Compound  Method  Remark  Electron barrier from the first layer into the second [eV]
β-Al0.75Ga1.25O3/β-Al1.25In0.25Ga0.5O3 heterojunction, pseudomorphic on β-Al0.5Ga1.5O3(001)  an ML model of a dielectric-dependent hybrid + SOC  this method failed a lab check  0.00
SrTiO3/SrSn0.5Ti0.5O3 heterojunction, pseudomorphic on SrTiO3(001)  an ML model of a dielectric-dependent hybrid + SOC  this method failed a lab check  1.23
AgTa0.75Sb0.25O3/KTa0.5Sb0.5O3 heterojunction, pseudomorphic on PbSn0.5Ti0.5O3(001)  an ML model of a dielectric-dependent hybrid + SOC  this method failed a lab check  0.71
Sr0.5Pb0.5SnO3/Ca0.5Pb0.5Sn0.5Ti0.5O3 heterojunction, pseudomorphic on BaSn0.5Ti0.5O3(001)  an ML model of a dielectric-dependent hybrid + SOC  this method failed a lab check  0.64
PbZr0.25Ti0.75O3/YGaO3 on PrScO3(001)  an ML model of a dielectric-dependent hybrid + SOC  this method failed a lab check  1.99
CaZr0.75Sn0.25O3/PbGeO3 heterojunction, pseudomorphic on LaAl0.75Y0.25O3(001)  an ML model of a dielectric-dependent hybrid + SOC  this method failed a lab check  -4.03
KNbO3/SrZr0.5Sn0.5O3 heterojunction, pseudomorphic on NaNbO3(001)  an ML model of a dielectric-dependent hybrid + SOC  this method failed a lab check  3.45
β-In0.25Ga1.75O3/β-Al0.5In0.5GaO3 heterojunction, pseudomorphic on β-Ga2O3(−201)  an ML model of a dielectric-dependent hybrid + SOC  this method failed a lab check  0.14
Sr0.5Pb0.5Hf0.75Sn0.25O3/PbSnO3 heterojunction, pseudomorphic on KTaO3(001)  an ML model of a dielectric-dependent hybrid + SOC  this method failed a lab check  -1.13
Ba0.5Pb0.5TiO3/AgSbO3 heterojunction, pseudomorphic on CaSnO3(001)  an ML model of a dielectric-dependent hybrid + SOC  this method failed a lab check  -1.77
Sr0.5Pb0.5Hf0.25Ti0.75O3/LaScO3 on LaScO3(001)  an ML model of a dielectric-dependent hybrid + SOC  this method failed a lab check  2.59
β-Al0.5In0.25Ga1.25O3/β-Al1.5In0.5O3 heterojunction, pseudomorphic on β-Ga2O3(010)  an ML model of a dielectric-dependent hybrid + SOC  this method failed a lab check  0.58
BiGa0.75Sc0.25O3/Ca0.5Pb0.5ZrO3 heterojunction, pseudomorphic on SrTiO3(001)  an ML model of a dielectric-dependent hybrid + SOC  this method failed a lab check  1.19
SrHfO3/Ba0.5Sr0.5TiO3 heterojunction, pseudomorphic on AgNbO3(001)  an ML model of a dielectric-dependent hybrid + SOC  this method failed a lab check  -2.29
β-Al0.25In0.25Ga1.5O3/β-Al1.5Ga0.5O3 heterojunction, pseudomorphic on β-Ga2O3(−201)  an ML model of a dielectric-dependent hybrid + SOC  this method failed a lab check  1.08
KTaO3/PbSnO3 heterojunction, pseudomorphic on KTaO3(001)  an ML model of a dielectric-dependent hybrid + SOC  this method failed a lab check  -0.01
CaZrO3/Ba0.5Pb0.5TiO3 heterojunction, pseudomorphic on LSAT(001)  an ML model of a dielectric-dependent hybrid + SOC  this method failed a lab check  -2.31
K0.5Ag0.5TaO3/LaScO3 heterojunction, pseudomorphic on BaTiO3(001)  an ML model of a dielectric-dependent hybrid + SOC  this method failed a lab check  2.48
Ba0.5Pb0.5Zr0.5Ti0.5O3/PbTiO3 heterojunction, pseudomorphic on LaScO3(001)  an ML model of a dielectric-dependent hybrid + SOC  this method failed a lab check  -0.73
Ba0.5Pb0.5Hf0.25Sn0.75O3/Sr0.5Ca0.5ZrO3 heterojunction, pseudomorphic on SrSn0.5Ti0.5O3(001)  an ML model of a dielectric-dependent hybrid + SOC  this method failed a lab check  1.25
NaTaO3/KNbO3 heterojunction, pseudomorphic on BaTiO3(001)  an ML model of a dielectric-dependent hybrid + SOC  this method failed a lab check  -1.01
PbZrO3/Ba0.5Pb0.5TiO3 on KNbO3(001)  an ML model of a dielectric-dependent hybrid + SOC  this method failed a lab check  -0.56
CaHfO3/BiInO3 heterojunction, pseudomorphic on KNbO3(001)  an ML model of a dielectric-dependent hybrid + SOC  this method failed a lab check  -1.90
SrZrO3/PbTiO3 on LaScO3(001)  an ML model of a dielectric-dependent hybrid + SOC  this method failed a lab check  -2.00